Machine-learning estimates, not calculations

Within estimated r2SCAN, migration of interstitial Co in BN in P63/mmc (hexagonal, charge +1) is found to have a migration barrier of 0.18 eV.
Within ML-estimated r2SCAN, phosphorus migration by the interstitial mechanism in ZnSe in F-43m (zinc-blende, charge 0) is found to have a diffusion barrier of 0.71 eV.
The +3 state of the Nb interstitial in SnO in P4/nmm (tetragonal) was studied in estimated r2SCAN, where its migration enthalpy equals 1.1 eV.
Cl_i in the +1 charge state in bulk 2H-WS2 was studied in surrogate HSE06, where its migration barrier equals 1.29 eV.
The Ga_N–V_N complex in TiN in Fm-3m (rock-salt) was studied in estimated r2SCAN, where its rate-limiting migration barrier equals 3.57 eV.
Vacancy-mediated Ba_C (V_C partner) in the -4 charge state in SiC (3C) was studied in ML-HSE06, where its kinetic barrier to long-range diffusion equals 4.85 eV.
The 0 state of interstitially diffusing Zn in In2O3 (bixbyite) was studied in ML-predicted HSE06, where its activation energy for migration equals 0.61 eV.
Mn in interstitial configuration, q = +2 in CdTe in F-43m (zinc-blende) was studied in ML-predicted HSE06, where its migration barrier equals 0.7 eV.
W on interstitial sites [+1] in Y3Al5O12 (garnet) was studied in ML-predicted r2SCAN, where its migration barrier equals 1.29 eV.
Within ML-predicted r2SCAN, Hf_i carrying total charge +4 in Cu2O in Pn-3m (cuprite) is found to have a migration barrier of 1.14 eV.
Within surrogate r2SCAN, interstitially diffusing Ru with charge +2 in C (diamond-cubic) is found to have a kinetic barrier to long-range diffusion of 3.61 eV.
The Te_N-V_N pair in charge state +4 in AlN (wurtzite) was studied in ML-predicted r2SCAN, where its diffusion barrier equals 3.43 eV.